Estimated by a model fitted to DFT

| Formula | Symmetry | Case | Method | Remark | Result |
|---|---|---|---|---|---|
| 3C-SiC | F$\bar{4}$3m | N substituting for C next to Ag substituting for C | estimated HSE06 | shallow levels aren't counted | (-/0) acceptor level above the valence band 1.44 eV |
| θ-Al2O3 | C2/m | F on O's site next to Ge on Al's site | ML-estimated HSE06 | shallow levels aren't counted | (0/2+) transition level above the valence band 3.88 eV |
| diamond (C) | - | C self-interstitial next to a substitutional Se dopant | ML-HSE06 | - | pairing energy (positive if bound) for Se$_{\mathrm{C}}^{+}$ + C$_{\mathrm{i}}^{0}$ ⇌ (Se$_{\mathrm{C}}$–C$_{\mathrm{i}}$)$^{+}$ 3.15 eV |
| ceria (CeO$_2$) | - | Mn interstitial next to P substituting for O | surrogate HSE06 | - | pairing energy (positive if bound) for P$_{\mathrm{O}}^{+}$ + Mn$_{\mathrm{i}}^{3+}$ ⇌ (P$_{\mathrm{O}}$–Mn$_{\mathrm{i}}$)$^{4+}$ 0.78 eV |
| monoclinic ZrO$_2$ | P2$_1$/c | diffusion of interstitial Ge, monoclinic, charge state +2 | ML-r2SCAN | - | migration barrier 2.87 eV |
| AlN | - | Sc substituting for Al next to La substituting for Al | ML-predicted HSE06 | shallow levels aren't counted | (+/2+) double donor level below the conduction band 5.52 eV |
| orthorhombic HfO$_2$ | Pca2$_1$ | diffusion of interstitial Ag, polar orthorhombic, charge state -1 | ML-estimated HSE06 | - | migration barrier 1.17 eV |
| Ge | - | Cr interstitial next to a substitutional vanadium dopant | ML-estimated HSE06 | shallow levels aren't counted | (0/+) donor level above the valence band 0.43 eV |